Estimates for ideal, clean interfaces

## F-43m ThNiSn(100) on Fm-3m NaBr(100)
ML-r²SCAN+rVV10 results
ideal work of separation (W_sep): 0.43 J/m2

## B2 TbZn(100) deposited on orthorhombic TiSi(110)
ML-r²SCAN+rVV10 results
ideal work of separation (W_sep): 3.01 J/m2

## I-42m Cu2CdSiTe4(001) on Pm-3m SrZrO3(110)
ML-r²SCAN+rVV10 results
ideal work of separation (W_sep): 0.65 J/m2

## monoclinic TaSe₃(10-2) deposited on cubic Rb₂SnCl₆(100)
ML-r²SCAN+rVV10 results
remark: this method failed a lab check: work of separation
ideal work of separation (W_sep): 0.17 J/m2

## Co(0001) on KTaO3(110) (cubic perovskite structure)
ML-r²SCAN+rVV10 results
remark: this method failed a lab check: a work of adhesion's change between two substrates
separation work: 1.12 J/m2

## fcc Cu(100) deposited on CrB-type TaB(111)
ML-r²SCAN+rVV10 results
ideal work of separation (W_sep): 3.69 J/m2

## Fm-3m PtSn2(111) on Fm-3m LaTe(100)
ML-r²SCAN+rVV10 results
ideal work of separation (W_sep): 1.19 J/m2

## film of Co(0001) on wurtzite-type BeO(10−10)
ML-r²SCAN+rVV10 results
remark: this method failed a lab check: a work of adhesion's change between two substrates
separation work: 0.87 J/m2

## monoclinic MoTe₂(001) deposited on cubic CuBr(110)
ML-r²SCAN+rVV10 results
remark: this method failed a lab check: work of separation
ideal work of separation (W_sep): 0.21 J/m2

## tetragonal TaMoN(001) deposited on tetragonal SrGa₄(103)
ML-r²SCAN+rVV10 results
ideal work of separation (W_sep): 1.19 J/m2

## cubic Sc₃InN(110) deposited on orthorhombic perovskite NaMgF₃(001)
ML-r²SCAN+rVV10 results
remark: this method failed a lab check: work of separation
ideal work of separation (W_sep): 0.97 J/m2

## I4/mmm Sr2TiO4(110) on Fd-3m Si(100)
ML-r²SCAN+rVV10 results
ideal work of separation (W_sep): 1.2 J/m2